CuTe on CdS(0001) | ML-r²SCAN | interface energy per unit area 0.4 J m-2
SrSi on GaN(0001̄) | ML-r²SCAN | interface energy per unit area 0.9 J m-2